ML estimates for real and hypothetical materials (not calculations)

Hf6GeBi2 [P-62m] by ML-r²SCAN (remark: probably metallic, and in good metals electrons carry most of the heat) → amorphous limit of the lattice thermal conductivity 0.562 W/(m·K)